Approximate values from a learned model for known or invented materials

With ML-r2SCAN+rVV10, we obtain for the Li₂O (111)/Pb (111) interface (remark: this method failed a lab check) a work of adhesion (at most twice the metal's surface energy) of 0.370 J/m².
Calculations on the Ti-Pt-In compound Ti₃Pt₂In₂ in R3̄m with ML-r²SCAN yield a volume of 17.9 Å³/atom.
With ML-r2SCAN+rVV10, we obtain for amorphous Si₀.₇₉Zr₀.₁₂B₀.₀₉ON₀.₆₄ (remark: a learned potential made the glass) a mean bond length of 1.730 Å.
Calculations on Se-site Sb in PbSe₂O₅ in P2₁/c with ML-r2SCAN+rVV10, against HSE06's band edges yield a defect's deepest level, from the nearer band edge of 1.54 eV.
Calculations on the (101̄4) surface of silver calcium fluoride (AgCaF₃) in R3̄c with ML-r²SCAN yield a filled surface states above valence top of 0.255 eV.
Calculations on Fd3̄m C (110) contacted by Pnma Ni₃B (010) with ML-r2SCAN+rVV10 with HSE06 band edges (remark: this method failed a lab check) yield a hole barrier of 0.94 eV.
With ML-r²SCAN, we obtain for HfZr3NbBi3 in Pnna a resistivity times mean free path along best axis of 17.6 ×10⁻¹⁶ Ω m².
Calculations on BaZrH₂Cl₈ in P1̄ with ML-r2SCAN shifted to the HSE06 gap + spin-orbit coupling yield a birefringence at long wavelengths of 0.077.
With ML-GGA-PBEsol, we obtain for the Li-Al-Ir compound Li₁₅Al₂Ir₂ in P3m1 a magnetic moment of 0.000 μB/atom.
Calculations on zirconium uranium gallium carbide (ZrUGaC) in P3̄m1 with ML-r²SCAN yield a longitudinal sound speed of 4.82 km/s.
Calculations on nickel zirconium gallium carbide (Ni₂Zr₂GaC₃) in P6₃/mmc with ML-r²SCAN yield a mean interband ε2 from 800 to 2500 nm of 26.7.
With ML-r²SCAN, we obtain for Nd3SO6(BO3) in P63 (remark: 4f levels left out) a gap slope with pressure of 24 meV/GPa.
With ML-r²SCAN, we obtain for CaTiPt2Al in I-4m2 a unscreened plasma energy of free electrons of 3.23 eV.
Calculations on iron tantalum tungsten oxide (FeTaWO₆) in P4₂nm with ML-r2SCAN+U and HSE06 yield a largest shear thickness coupling k2 of 0.6 %.
Calculations on Na₂Mn₆FeGeO₁₂ in P1̄ with ML-r2SCAN+U yield a zero point energy of 62.7 meV/atom.
Calculations on barium palladium sulfide (BaPd₃S₆) in Cmmm with ML-r²SCAN yield a vibrational free energy (298 K) of -5 meV/atom.
Calculations on BeAu/GaAs (100) with ML-r2SCAN with HSE06 band edges (remark: this method failed a lab check) yield a hole barrier of 0.49 eV.
Calculations on ordered In₀.₃Ga₀.₇ in C2/m with ML-r²SCAN yield a reflectance (550 nm) of 86.3 %.
Calculations on SrCaIn4O8 in R3m with ML-r²SCAN yield an electron mass (in the ab plane) of 0.274 m_e.
Calculations on strontium calcium silver fluoride (SrCaAgF₅) in P4/mmm with ML-r²SCAN yield an elastic constant (C66) of 31.2 GPa.
Calculations on YZrO₂N in Pna2₁ with ML-r²SCAN yield a strongest infrared line's intensity of 1161 km/mol.
Calculations on Mn₇V₄P₁₄O₄₇ in Pbcn with ML-r2SCAN+U yield a hole density of states mass of 12.7 m_e.
Calculations on CaYGe₄Ga₂ in P6̄m2 with ML-r²SCAN yield an interband ε2 (0.75 eV) of 29.9.
With ML-r²SCAN, we obtain for the La-Mg-Al compound La₂Mg₄Al₅ in R3 a volume of 22.9 Å³/atom.